Surrogate-model predictions

| Compound | Symmetry | System | Functional | Remark | Result |
|---|---|---|---|---|---|
| HfZrO4 | Pc | complex of a copper interstitial and substitutional carbon on the hafnium site (Cu_i–C_Hf), atomically ordered alloy | surrogate hybrid DFT (HSE06) | shallow levels aren't counted | (+/−) CTL above the VBM 3.94 eV |
| α-BeO | - | complex of substitutional zinc on the beryllium site and substitutional germanium on the beryllium site (Zn_Be–Ge_Be) | estimated hybrid DFT (HSE06) | shallow levels aren't counted | (2+/0) CTL above the VBM 5.01 eV |
| monoclinic HfO2 | P2_1/c | complex of substitutional indium on the hafnium site and substitutional bromine on the oxygen site (In_Hf–Br_O) | ML-estimated hybrid DFT (HSE06) | shallow levels aren't counted | (0/2−) CTL above the VBM 5.3 eV |
| theta-Al2O3 | - | complex of a hydrogen interstitial and substitutional potassium on the aluminum site (H_i–K_Al) | surrogate hybrid DFT (HSE06) | shallow levels aren't counted | (2+/+) CTL above the VBM 0.1 eV |
| cubic Sc2O3 | - | complex of substitutional nitrogen on the oxygen site and substitutional calcium on the scandium site (N_O–Ca_Sc) | surrogate hybrid DFT (HSE06) | shallow levels aren't counted | acceptor ionization energy (0/−) 2.32 eV |
| β-Si3N4 | - | complex of substitutional tantalum on the silicon site and substitutional niobium on the silicon site (Ta_Si–Nb_Si) | ML-predicted hybrid DFT (HSE06) | shallow levels aren't counted | acceptor ionization energy (0/−) 4.16 eV |
| monoclinic Ga2O3 | - | complex of substitutional zinc on the gallium site and substitutional phosphorus on the oxygen site (Zn_Ga–P_O) | ML-estimated hybrid DFT (HSE06) | shallow levels aren't counted | (2+/0) CTL above the VBM 2.36 eV |
| tetragonal GeO2 | - | complex of a hydrogen interstitial and substitutional calcium on the germanium site (H_i–Ca_Ge) | estimated hybrid DFT (HSE06) | shallow levels aren't counted | (+/0) CTL above the VBM 0.64 eV |
| diamond-cubic Ge | Fd-3m | complex of an oxygen interstitial and a substitutional rhenium impurity (O_i–Re_Ge) | surrogate hybrid DFT (HSE06) | shallow levels aren't counted | (3+/2+) CTL above the VBM 0.12 eV |
| bixbyite In2O3 | - | complex of substitutional sulfur on the oxygen site and substitutional arsenic on the oxygen site (S_O–As_O) | ML-estimated hybrid DFT (HSE06) | shallow levels aren't counted | (7+/5+) CTL above the VBM 0.51 eV |
| diamond cubic Si | Fd-3m | P on Si's site next to interstitial Si | estimated hybrid DFT (HSE06) | shallow levels aren't counted | acceptor ionization energy (0/−) 0.83 eV |
| α-quartz SiO2 | P3_221 | complex of substitutional sulfur on the oxygen site and substitutional calcium on the silicon site (S_O–Ca_Si) | ML-hybrid DFT (HSE06) | shallow levels aren't counted | (2+/+) CTL above the VBM 1.81 eV |
| HfSiO4 | I4_1/amd | complex of substitutional sulfur on the oxygen site and substitutional nickel on the silicon site (S_O–Ni_Si) | surrogate hybrid DFT (HSE06) | shallow levels aren't counted | acceptor ionization energy (0/−) 3.2 eV |
| anatase TiO2 | - | complex of a cobalt interstitial and substitutional tin on the titanium site (Co_i–Sn_Ti) | surrogate hybrid DFT (HSE06) | shallow levels aren't counted | (2+/+) CTL above the VBM 2.77 eV |
| 4H-SiC | - | complex of a nitrogen interstitial and substitutional aluminum on the carbon site (N_i–Al_C) | ML-hybrid DFT (HSE06) | shallow levels aren't counted | (2+/+) CTL above the VBM 0.98 eV |
| zinc-blende GaAs | F-43m | Nb on Ga's site next to interstitial Ni | ML-hybrid DFT (HSE06) | shallow levels aren't counted | (+/0) CTL above the VBM 0.65 eV |